Properties predicted by machine learning:

[ML-r2SCAN meta-GGA] Ca₃Sb₄O₁₂(321) slab [No. 229]: work function φ = 4.43 eV